A fitted model's guesses for possibly hypothetical materials (not simulated directly)

We ran ML-HSE06 on yttrium phosphate in #141 and found that its refractive index (RI) is 1.7.

When ZnTaCr<sub>6</sub> in #38 is calculated with ML-r2SCAN, the current spin polarization is 6 %.

We ran ML-r2SCAN on RhLi<sub>2</sub>AgIn<sub>4</sub> in #166 and found that its B/G is 2.8.

We ran ML-r2SCAN on ZnIn<sub>8</sub>Pd<sub>2</sub>Rh<sub>5</sub> in #29 and found that its universal anisotropy factor A<sub>U</sub> is 0.6.

We ran ML-r2SCAN on ScNb<sub>2</sub>Mo in #225 and found that its v<sub>t</sub> is 2.0 km/s.

When Sr<sub>2</sub>Pd<sub>4</sub>ZnSn<sub>3</sub> in #115 is calculated with ML-r2SCAN, the reflectivity for light of wavelength 633 nm is 68 %.

When CaIn2As2 in P63/mmc (at 300 K) is calculated with ML-r2SCAN+rVV10, the Γ<sub>4ph</sub> as a percentage of Γ<sub>total</sub> for heat-carrying phonons is 7.

When Rb<sub>2</sub>Zr<sub>6</sub>Ni<sub>6</sub>Rh in #127 is calculated with ML-r2SCAN, the imaginary part of the dielectric constant due to interband transitions at 2 eV is 16.